{"compound": "CaGeAs2O8", "space_group": "P-1", "method": "ML-r²SCAN shifted to the HSE06 gap", "refractive index at 589 nm": 1.82}
{"compound": "PdK5O2Cl", "space_group": "P4/mmm", "method": "ML-r²SCAN+rVV10 shifted to the HSE06 gap", "refractive index at 589 nm": 1.88}
{"compound": "K2LaInBr6", "space_group": "P21/c", "method": "ML-r²SCAN+rVV10 shifted to the HSE06 gap", "refractive index at 589 nm": 1.89}
{"compound": "Pb3Se2Cl2", "space_group": "C2/m", "method": "ML-r²SCAN shifted to the HSE06 gap + spin-orbit coupling", "refractive index at 589 nm": 3.71}
{"compound": "Cs2TlCd2F7", "space_group": "I4/mmm", "method": "ML-r²SCAN+rVV10 shifted to the HSE06 gap", "refractive index at 589 nm": 1.65}
{"compound": "RhO5As", "space_group": "Imma", "method": "ML-r²SCAN shifted to the HSE06 gap", "refractive index at 589 nm": 2.71}
{"compound": "Rb2RuTe3O12", "space_group": "R-3m", "method": "ML-r²SCAN shifted to the HSE06 gap", "refractive index at 589 nm": 2.16}
{"compound": "RbZnF3 (rubidium zinc fluoride)", "space_group": "P3_1", "method": "ML-r²SCAN shifted to the HSE06 gap", "refractive index at 589 nm": 1.50}
{"compound": "ZnMg5Cl12", "space_group": "C2/m", "method": "ML-r²SCAN shifted to the HSE06 gap + spin-orbit coupling", "refractive index at 589 nm": 1.74}
{"compound": "ScSCl", "space_group": "Pmmn", "method": "ML-r²SCAN+rVV10 shifted to the HSE06 gap", "refractive index at 589 nm": 2.37}
{"compound": "GaCd2AuSe4", "space_group": "I-42m", "method": "ML-r²SCAN+rVV10 shifted to the HSE06 gap", "refractive index at 589 nm": 2.96}
{"compound": "SrHf2NiBi4O12", "space_group": "P-3", "method": "ML-r²SCAN+U shifted to the HSE06 gap", "refractive index at 589 nm": 2.31}